Estimates, from a fitted model

Table. ML-estimated coefficient of thermal conductivity [W/(cm K)].
MoGdCa$_2$O$_6$ is 0.020
ErV$_{0.9}$P$_{0.1}$O$_4$ is 0.064
Ba$_6$O$_8$Ru is 0.015
Sr3NdGaSb4 is 0.009
Rb$_5$Ge$_2$F$_{13}$ is 0.012
Mo$_4$Ga$_{20.19}$S$_{0.81}$ is 0.032
Ca14CdAs11 is 0.015
I$\bar{4}$2m AgGaMg$_2$S$_4$ is 0.017
Li$_{0.54}$Ag$_{0.46}$AlSe$_2$ is 0.011
Be6Pd16As7 is 0.11
Y0.11Ti0.89O1.926 is 0.027
Cd$_{0.1}$Hg$_{0.9}$Te is 0.009
Ir$_3$Al$_2$Mg$_3$O$_{12}$ is 0.060
Mg$_2$Ge$_{0.59}$Si$_{0.41}$ is 0.040
ZrHg$_2$Se$_4$ is 0.0058
Li$_3$Bi$_2$CsTe$_5$ is 0.0044
KSe is 0.011
TeGe$_4$S$_6$ is 0.018
NiO$_2$ is 0.61
Ga$_3$Al$_3$Nb$_4$Ca$_4$O$_{23}$ is 0.020
Ga$_2$Be$_2$Yb is 0.31
SCl$_2$ is 0.020
V$_{17}$Na$_2$ is 0.13
Si$_3$N$_{3.71}$Sb$_{0.154}$Os$_{0.066}$ is 0.26